Source of all values: a machine-learned model estimating the named method's output, not calculations or measurements. Some random noise has been added.

In the ML-estimated HSE06 description of As at a site normally held by In and Sc at an interstitial site side by side in InP, the complex binding energy (sum of the two neutral formation energies minus that of the neutral pair) is 1.3 eV.
ML-estimated HSE06 | the Ag_Ce substitutional defect as a nearest neighbour of the Sb_O substitutional defect in CeO2 | defect-pair binding energy (all species neutral, positive for attraction) | 3.96 eV
ML-estimated HSE06 pair binding energy (energy of the isolated neutral defects minus that of the neutral pair) for the Cl-on-P substitution with the Ge-on-Ga substitution as its nearest neighbour in GaP: 0.5 eV.
The entry for Hf occupying one Si site directly beside the Se_C substitutional defect in 4H-SiC records the ML-estimated HSE06 complex binding energy (sum of the two neutral formation energies minus that of the neutral pair) as -0.13 eV.
In the ML-estimated HSE06 description of an extra O atom between lattice sites in the first coordination shell of S at an interstitial site in In0.5Ga0.5As, with In and Ga in alternate (001) planes (the real alloy is mostly random), the association energy (energy released on pairing, with all species neutral) is 0.46 eV.
The predicted pairwise binding energy for substitutional Cl on the C site next to one B atom in an interstitial position in 4H-SiC (remark: all defects neutral), using ML-estimated HSE06, is 0.5 eV.
Note on the Ba_Zr substitutional defect and substitutional N on the O site in adjacent positions in the ZrO2 lattice: neutral-pair binding energy (positive when the pair is more stable than its separate neutral parts) with ML-estimated HSE06 is about 1.6 eV.
Going by ML-estimated HSE06, the neutral complex binding energy for an extra W atom between lattice sites as a nearest neighbour of a single Ga atom replacing In in InP should be 0.2 eV.
The ML-estimated HSE06 binding energy (cost of moving the two defects far apart, all species neutral) for Si occupying one Zn site in the first coordination shell of the Ru_i defect in ZnSe (F-43m) is 1.07 eV.
Going by ML-estimated HSE06, the pairwise binding energy for an extra S atom between lattice sites as a nearest neighbour of one H atom in place of a host O atom in hexagonal La2O3 (remark: all defects neutral) should be 2.7 eV.
At the ML-estimated HSE06 level, the pair stabilization energy (energy saved by combining two neutral defects into a neutral complex) for HfSiO4 with the Cu interstitial sitting right next to one Au atom in place of a host Si atom is about 5.8 eV.
The ML-estimated HSE06 prediction for the pair binding strength (energy by which the neutral pair lies below its separate neutral constituents) of the 1NN complex of interstitial F with N at an interstitial site in MgO is 1.3 eV.
For the 1NN complex of a single Br atom replacing O with Ge at a site normally held by Mg in MgO, the binding energy (energy released when two neutral defects form a neutral pair) expected from ML-estimated HSE06 is about -0.10 eV.
Here the neutral-pair binding energy for the nearest-neighbour pair of S substituting for As and Cu at an interstitial site in AlAs (F-43m) is given by ML-estimated HSE06 as about 0.51 eV.
Here the neutral complex binding energy for a defect pair in monolayer MoS2 with an adsorbed N atom next to a single Al adatom is given by ML-estimated HSE06 as 2.71 eV.
